Pt (001)/B-terminated HfB2 (0001) by ML-r²SCAN+rVV10 (remark: this method failed a lab check) → interfacial work of separation 5.0 J m⁻²
W (110)/WO2 (111) by ML-r²SCAN+rVV10 (remark: this method failed a lab check) → interfacial work of separation 2.7 J m⁻²
Au (111)/Li2SiO3 (100) by ML-r²SCAN+rVV10 (remark: this method failed a lab check) → interfacial work of separation 0.5 J m⁻²
CuZn (110)/WC-terminated W2C (110) by ML-r²SCAN+rVV10 (remark: this method failed a lab check) → interfacial work of separation 3.3 J m⁻²
Sr (111)/Nb-terminated NbB2 (0001) by ML-r²SCAN+rVV10 (remark: this method failed a lab check) → interfacial work of separation 2.1 J m⁻²
W (110)/CaCO3 (10−14) by ML-r²SCAN+rVV10 (remark: this method failed a lab check) → interfacial work of separation 0.8 J m⁻²
Ni (111)/NiGe (011) by ML-r²SCAN+rVV10 (remark: this method failed a lab check) → interfacial work of separation 3.0 J m⁻²
Pd (001)/Mo2N (101) by ML-r²SCAN+rVV10 (remark: this method failed a lab check) → interfacial work of separation 3.7 J m⁻²
Pt (001)/B-terminated ScB2 (11−21) by ML-r²SCAN+rVV10 (remark: this method failed a lab check) → interfacial work of separation 4.9 J m⁻²
CuAu (101)/NiGe (011) by ML-r²SCAN+rVV10 (remark: this method failed a lab check) → interfacial work of separation 2.2 J m⁻²
CuAu (101)/TiAl-terminated Ti3AlC (001) by ML-r²SCAN+rVV10 (remark: this method failed a lab check) → interfacial work of separation 3.0 J m⁻²
K (110)/brookite-structured TiO2 (001) by ML-r²SCAN+rVV10 (remark: this method failed a lab check) → interfacial work of separation 1.0 J m⁻²
Ag(111) on Ga2O3(100) (β-gallia structure) by ML-r²SCAN+rVV10 (remark: this method failed a lab check) → interfacial work of separation 0.7 J m⁻²
CuZn(110) on Nb-ended Nb2AlC(0001) (211 MAX structure) by ML-r²SCAN+rVV10 (remark: this method failed a lab check) → interfacial work of separation 4.1 J m⁻²
CuAu (101)/NaCl (110) by ML-r²SCAN+rVV10 (remark: this method failed a lab check) → interfacial work of separation 0.5 J m⁻²
Ni (001)/RuO2 (110) by ML-r²SCAN+rVV10 (remark: this method failed a lab check) → interfacial work of separation 2.8 J m⁻²